Machine-learning estimates, not calculations

Calculations on a Cu substitutional on Zr next to a Sc substitutional on Zr in monoclinic zirconium oxide with ML-predicted HSE06 hybrid DFT yield an E_b (Cu_Zr^{0} + Sc_Zr^{-1} ⇌ (Cu_Zr–Sc_Zr)^{-1}, positive = bound) of 0.5 eV. Calculations on Nb hopping between interstitial positions in wurtzite gallium mononitride (charge state +4) with ML-estimated r2SCAN meta-GGA yield a migration barrier of 1.82 eV. With ML-estimated HSE06 hybrid DFT, we obtain for an Ag substitutional on Hf next to an Y substitutional on Hf in ferroelectric orthorhombic hafnium dioxide an E_b (Ag_Hf^{-3} + Y_Hf^{-1} ⇌ (Ag_Hf–Y_Hf)^{-4}, positive = bound) of -0.34 eV. With ML-HSE06 hybrid DFT, we obtain for an Ag substitutional on Si next to a Ge substitutional on Si in 3C-carborundum (F-43m) an E_b (neutral pair from neutral constituents, positive = bound) of -0.09 eV. With ML-predicted HSE06 hybrid DFT, we obtain for a Be substitutional on Al next to Co at an interstitial site in theta-aluminium oxide an E_b (E_F = E_v + E_g/2, positive = bound) of 1.13 eV. Calculations on O on Ga's site next to interstitial Ga in β-Ga2O3 (C2/m) with estimated HSE06 hybrid DFT (remark: shallow levels aren't counted) yield a trap level E_t − E_v (0/−1) of 3.99 eV.